compound; symmetry; system; theory; remark; result
amorphous Se58Ge8Te34; -; -; ML-r²SCAN+rVV10; a learned potential made the glass; E_form 0.02 eV atom⁻¹
GaN channel with a Ta0.7Ca0.3O2.05 dielectric; -; -; ML-r²SCAN with hybrid band edges; "a learned potential made the glass; this method failed a lab check"; conduction-band offset (Ta0.7Ca0.3O2.05 minus GaN) 1.67 eV
Zr; P6/mmm; dilute Al solute; ML-DFT (r2SCAN); -; ΔH_sol (elemental solute reference) -0.75 eV
BiV2SbO8; C2; (201) surface; ML-DFT (r2SCAN); -; E_surf 0.38 J m⁻²
orthorhombic ErNi4Ge; Cmmm; -; ML-DFT (r2SCAN); 4f levels left out; predicted E_gap 0.00 eV
Co(0001)/Ru-terminated caesium chloride-type RuSi(111) interface; -; -; ML-r²SCAN+rVV10; this method failed a lab check; reversible work per unit area to separate the interface into two free surfaces 3.71 J m⁻²
tetragonal FBaRh2; P4/mmm; -; ML-DFT (r2SCAN); -; compression modulus 97 GPa
tetragonal Ca2Ni7ZnP3; I-4m2; -; ML-DFT (r2SCAN); -; G-modulus 61 GPa
Bi(0001) on SrO(110) (rock salt structure); -; -; ML-r²SCAN+rVV10 with HSE06 band edges; -; ΦBn 1.74 eV
amorphous Ge32Si31Te24Se13; -; -; ML-r²SCAN+rVV10; a learned potential made the glass; modulus of elasticity in tension 44.8 GPa
monoclinic Ge4SiO4Te2S4; P2_1/m; -; ML-hybrid DFT (HSE06); -; predicted E_gap 2.32 eV
Al0.1875Ga0.8125As0.5625Sb0.4375–In0.125Al0.4375Ga0.4375As heterointerface, (110) orientation, at the in-plane lattice constant of Si; -; -; ML-HSE06 + SOC; this method failed a lab check; conduction-band offset (In0.125Al0.4375Ga0.4375As minus Al0.1875Ga0.8125As0.5625Sb0.4375) 0.12 eV
monoclinic Ni2PtTe3; P2_1/m; -; ML-hybrid DFT (HSE06); -; predicted E_gap 0.00 eV
InxGa1−xAs (x = 0.125)–AlxGa1−xAs (x = 0.6875) heterointerface, (001) orientation, at the in-plane lattice constant of Al0.4375Ga0.5625As; -; -; ML-HSE06 + SOC; this method failed a lab check; conduction-band offset (Al0.6875Ga0.3125As minus In0.125Ga0.875As) 0.43 eV
Hf2Sn2C; P-3m1; -; ML-DFT (r2SCAN); -; predicted E_gap 0.00 eV
cubic TaC(100) on cubic MgAl2O4(111); -; -; ML-r²SCAN+rVV10 with HSE06 band edges; this method failed a lab check; ΦBn 3.13 eV